These calculated values have been blurred a little, so none is exact

Within approximate HSE06, O on N's site next to interstitial F in wurtzite GaN in P63mc (remark: O_N–F_i(+2) can rearrange into a lower defect) is found to have a (2+/0) defect level above the top of the valence band of 0.24 eV.